Machine-learning estimates, not calculations

ML-HSE06 predicts that the Fe interstitial carrying total charge +2 in Si3N4 (β-phase) has a hopping barrier for long-range diffusion of 0.41 eV.
ML-predicted HSE06 gives the 1NN complex of a single K atom replacing Ga with the C_N substitutional defect in wurtzite GaN an energy gain upon C_N(0) + K_Ga(+1) → C_N–K_Ga(+1) of 2.35 eV.
surrogate HSE06 predicts that one Y atom in place of a host Zr atom with a single Be atom replacing Hf as its nearest neighbour in Hf0.5Zr0.5O2 in hafnia's polar orthorhombic form, with Hf and Zr in alternate (001) planes has a reaction energy gain for Be_Hf(+1) + Y_Zr(-1) → Be_Hf–Y_Zr(0) of 1.18 eV.
ML-estimated HSE06 predicts that Cl occupying one O site immediately neighbouring one Mn atom in an interstitial position in anatase TiO2 (I41/amd) has a stabilization energy of the pair in Cl_O(+1) + Mn_i(+7) → Cl_O–Mn_i(+8) of -0.88 eV.